Values estimated by a neural network for real and hypothetical materials (not simulated directly).

crystal & symmetry & theory & electronic permittivity by r2SCAN \\
\hline
RhSb3Se6 & P21/m & ML-r²SCAN & 16.4 \\